Learned estimates of DFT results for real and hypothetical materials (not calculations).

When the GaAs/InAlP (In fraction 0.6875) heterojunction grown on InP(001) is calculated with ML-HSE06 + spin-orbit coupling (remark: this method failed a lab check), the electron barrier from the first layer into the second is 0.50 eV. When AlAs0.25Sb0.75/Zn0.6875Mg0.3125Te on AlAs0.25Sb0.75(001) is calculated with ML-HSE06 + spin-orbit coupling (remark: this method failed a lab check), the electron barrier from the first layer into the second is 0.23 eV.